| Formula | Symmetry | Theory | Result |
|---|---|---|---|
| Mn3Hf5O16 | Cm | ML-r2SCAN+U shifted to the HSE06 gap | maximum theoretical PV efficiency for a 0.5-micrometer-thick absorber (direct absorption only) 1.4 % |
| Sr2RhPt5 | Pbam | ML-r2SCAN meta-GGA | absorptive part of the interband relative permittivity at 0.75 eV 41.3 |